Estimated by a model fitted to DFT

When an orthorhombic Ru₂Si(010)/cubic strontium fluoride (110) stack is calculated with estimated r2SCAN+rVV10 (remark: this method failed a lab check: work of separation), the interfacial work of separation is 0.63 J m-2.

We ran estimated r2SCAN+rVV10 on a monoclinic Sr₂Ru₃O₁₀(101̄)/tetragonal platinum manganese (001) stack and found that its interfacial work of separation is 4.55 J m-2.

When a rhombohedral In₆WO₁₂(123̄1̄)/cubic argon(111) stack is calculated with estimated r2SCAN+rVV10, the interfacial work of separation is 0.18 J m-2.

When P4mm PbTiO3(100) on P4mm BaTiO3(100) is calculated with estimated r2SCAN+rVV10, the interfacial work of separation is 2.59 J m-2.

When a tetragonal tetrapalladium sulfide (001)/cubic lead(111) stack is calculated with estimated r2SCAN+rVV10, the interfacial work of separation is 2.73 J m-2.

We ran estimated r2SCAN+rVV10 on I4/mmm TiH2(101) on P6/mmm YB2(10-11) and found that its interfacial work of separation is 2.04 J m-2.

When a tetragonal molybdenum dioxide (100)/monoclinic niobium diantimonide (101̄) stack is calculated with estimated r2SCAN+rVV10, the interfacial work of separation is 0.64 J m-2.

When a cubic ErMg(110)/cubic MgPd(111) stack is calculated with estimated r2SCAN+rVV10, the interfacial work of separation is 2.79 J m-2.

When a cubic tetrairon nitride (100)/tetragonal thorium tetrachloride (001) stack is calculated with estimated r2SCAN+rVV10 (remark: this method failed a lab check: work of separation), the interfacial work of separation is 0.94 J m-2.

When nickel monoaluminide (110)/tellurium dioxide (101) is calculated with estimated r2SCAN+rVV10 (remark: this method failed a lab check: a work of adhesion's change between two substrates), the interfacial work of separation is 0.88 J m-2.

When a cubic HfMo₂(110)/cubic NdCd(110) stack is calculated with estimated r2SCAN+rVV10, the interfacial work of separation is 3.18 J m-2.

When Fm-3m Rb2PbCl6(110) on P-3m1 Pr2O2Se(0001) is calculated with estimated r2SCAN+rVV10, the interfacial work of separation is 0.95 J m-2.

When Pnma Ni3B(010) on Pm-3m CoAl(110) is calculated with estimated r2SCAN+rVV10, the interfacial work of separation is 4.51 J m-2.

We ran estimated r2SCAN+rVV10 on P-4m2 AlInP2(001) [zincblende (100)] on Pa-3 RuTe2(100) and found that its interfacial work of separation is 0.69 J m-2.

We ran estimated r2SCAN+rVV10 on P63/mmc Zr(0001) on Pnnm FeSe2(001) (remark: this method failed a lab check: work of separation) and found that its interfacial work of separation is 3.49 J m-2.

When P63/mmc ZrNi3(0001) on C2/c CaAl4O7(100) is calculated with estimated r2SCAN+rVV10 (remark: this method failed a lab check: work of separation), the interfacial work of separation is 1.38 J m-2.

When an orthorhombic dinickel silicide (001)/orthorhombic TcP₃(100) stack is calculated with estimated r2SCAN+rVV10 (remark: this method failed a lab check: work of separation), the interfacial work of separation is 3.19 J m-2.

We ran estimated r2SCAN+rVV10 on a hexagonal Pd₂Ge(101̄0)/tetragonal calcium peroxide (001) stack (remark: this method failed a lab check: work of separation) and found that its interfacial work of separation is 0.86 J m-2.

When a cubic VIr₃(110)/cubic yttrium dodecaboride (110) stack is calculated with estimated r2SCAN+rVV10, the interfacial work of separation is 4.85 J m-2.

When a tetragonal ruthenium dioxide (110)/cubic potassium auride oxide (110) stack is calculated with estimated r2SCAN+rVV10 (remark: this method failed a lab check: work of separation), the interfacial work of separation is 0.92 J m-2.

When a rhombohedral barium hexafluorogermanate (112̄0)/trigonal CaMg₂Bi₂(0001) stack is calculated with estimated r2SCAN+rVV10, the interfacial work of separation is 0.58 J m-2.

When an orthorhombic yttrium monosilicide (001)/orthorhombic YGe(001) stack is calculated with estimated r2SCAN+rVV10, the interfacial work of separation is 2.69 J m-2.

When a cubic lanthanum monoselenide (100)/cubic niobium monoxide (100) stack is calculated with estimated r2SCAN+rVV10, the interfacial work of separation is 2.29 J m-2.

When P63/mcm Zr5Ge3(10-10) on Ibam SiS2(010) is calculated with estimated r2SCAN+rVV10 (remark: this method failed a lab check: work of separation), the interfacial work of separation is 1.65 J m-2.